Within ML-r2SCAN+rVV10, the orthorhombic SrSn(010)/hexagonal Nb₃Se₄(101̄0) interface (remark: this method failed a lab check) is found to have an interfacial work of separation of 1.16 J/m².
BaTiO3/BaHf0.25Ti0.75O3 on AgTaO3(001) was studied in an ML model of a dielectric-dependent hybrid + spin-orbit coupling (remark: this method failed a lab check), where its band offset VBM(first layer) − VBM(second layer) equals 0.37 eV.
Within ML-hybrid DFT (HSE06), C₁₂H₁₄SrI₂N₂ in C2/c is found to have an estimated VBM–CBM gap of 3.96 eV.
Within ML-r2SCAN+U, Mg₂GeHfO₆ in R3 is found to have a shear modulus μ of 101 GPa.
Within ML-hybrid DFT (HSE06), the (001) surface of Ca2P2O6 in P21/c (from the bulk band edges) is found to have a VBM depth below vacuum of 7.38 eV.
the junction between KSb₀.₇₅Ta₀.₂₅O₃ and Sr₀.₅Ca₀.₅Hf₀.₇₅Sn₀.₂₅O₃, pseudomorphic on CaSnO₃(001) was studied in an ML model of a dielectric-dependent hybrid + spin-orbit coupling (remark: this method failed a lab check), where its band offset CBM(second layer) − CBM(first layer) equals 3.65 eV.
Within ML-DFT (r2SCAN), melt-quenched amorphous (ZnO)₀.₈₁(Al₂O₃)₀.₁₉ (remark: a learned potential made the glass) is found to have a DC dielectric constant of 10.7.
Within an ML model of the study of adsorption in HSE06+D4 (starting from r2SCAN's structures), the (112) face of NiPt₂Sn₆ in P4bm is found to have an OH adsorption energy (HSE06+D4) of -0.08 eV.
Within ML-r2SCAN+rVV10, melt-quenched amorphous (La₂O₃)₀.₂₈₃(ZrO₂)₀.₄₂₅(Nb₂O₅)₀.₁₅(B₂O₃)₀.₁₄₂ (remark: a learned potential made the glass) is found to have a formation energy per atom of -3.39 eV per atom.
The (01-12) surface of Zr7TaAgC6 in P3m1 was studied in ML-DFT (r2SCAN), where its vacuum work function equals 3.51 eV.
Within ML-hybrid DFT (HSE06), BeGaAlTiO₆ in Cm is found to have an estimated VBM–CBM gap of 4.50 eV.
Within ML-r2SCAN+rVV10, the (010) surface of P4C in Cm is found to have a VBM depth below vacuum of 5.23 eV.
Sr0.5Pb0.5Zr0.75Hf0.25O3/LaScO3 on SrTiO3(001) was studied in an ML model of a dielectric-dependent hybrid + spin-orbit coupling (remark: this method failed a lab check), where its band offset CBM(second layer) − CBM(first layer) equals 1.44 eV.
Within ML-DFT (r2SCAN), Mg₉Sc₂Re₄CN₂ in I4/mmm is found to have a bulk resistivity at room temperature of 24.6 μΩ·cm.
the junction between Cd₀.₆₂₅Zn₀.₃₇₅Se and AlP, pseudomorphic on GaAs(001) was studied in ML-HSE06 + spin-orbit coupling (remark: this method failed a lab check), where its band offset VBM(first layer) − VBM(second layer) equals 0.09 eV.
NaBe₂ScO₄ in R3̄m (temperature: 300) was studied in ML-DFT (r2SCAN), where its κL (avg., isotopically pure, 300 K, r2SCAN-BTE) equals 19.9 W/m·K.
Within ML-r2SCAN+rVV10, melt-quenched amorphous (SiO₂)₀.₇₅₇(Al₂O₃)₀.₀₉(ZrO₂)₀.₁₁₃(B₂O₃)₀.₀₄ (remark: a learned potential made the glass) is found to have an elastic modulus of 68 GPa.
Within ML-DFT (r2SCAN), the (001) face of Mg₇SnN₆ in Ibam is found to have a VBM depth below vacuum of 3.98 eV.
melt-quenched amorphous Si₀.₄₆La₀.₃₄Ta₀.₂O₁.₂N₀.₄₉ was studied in an ML model of a learned potential, where its ρ equals 5.34 g/cm³.
Within ML-r2SCAN, quasi-harmonic to first order, Ti₄SiB₇ in P3̄m1 is found to have an average linear CTE at 300 K (r2SCAN) of 6.3 10⁻⁶/K.
The (11-20) surface of InNbC2 in R-3m was studied in ML-RPBE, where its RPBE-calculated sulfur adsorption energy ΔE_S* equals -1.35 eV.
Within ML-r2SCAN with HSE06 band edges, Al on Si's site in La2Si2O7 in C2/m (remark: further charges may be stable) is found to have a charge-state transition level (0/+) referenced to the VBM of 0.33 eV.
Within ML-DFT (r2SCAN), K₂W₂O₇ in Pnma is found to have an electronic contribution to the dielectric constant of 3.91.
Within an ML model of the study of a defect (r2SCAN, against HSE06's band edges), an interstitial Ga atom (Gaᵢ) in BaSr₃Ti₄O₁₂ in I4mm (remark: further charges may be stable) is found to have a defect formation energy at mid-gap under the most favorable growth conditions of 0.78 eV.